Estimated by a model fitted to DFT

surrogate r²SCAN+rVV10 run on Pd7Se4(110)/Ni3Sn4(100) interface finished: work of separation = 2.98 J/m²
surrogate r²SCAN+rVV10 run on LaMg2(100)/CuAl2(211) interface finished: work of separation = 2.23 J/m²
surrogate r²SCAN+rVV10 run on P6/mmm YCu5(11-21) on P4/mmm FePt(001) finished: work of separation = 3.59 J/m²
surrogate r²SCAN+rVV10 run on Imma Ca3GeO(121) on Pn-3m Ag2O(110) finished: work of separation = 3.13 J/m²
surrogate r²SCAN+rVV10 run on Ta2Si(112)/Lu(0001) interface finished: work of separation = 3.7 J/m²
surrogate r²SCAN+rVV10 run on Nb(110)/RbDyO2(10-14) interface (remark: this method failed a lab check: work of separation) finished: work of separation = 1.43 J/m²
surrogate r²SCAN+rVV10 run on HfB2(10-11)/Bi(01-12) interface finished: work of separation = 1.76 J/m²
surrogate r²SCAN+rVV10 run on I41/amd YSi2(101) on R3m BaTiO3(11-20) (remark: this method failed a lab check: work of separation) finished: work of separation = 1.18 J/m²